Machine-learning estimates for real and hypothetical materials.

Mn2BiCl2 [P21/c], Bi vacancy, in the growth that favours it most by ML-r2SCAN+rVV10 with HSE06 band edges (remark: further charges may be stable) → formation energy with the Fermi level at midgap 1.54 eV
Bi2Cr5Ca7KS18 [P-3c1] by ML-r2SCAN meta-GGA → static relative permittivity 16.8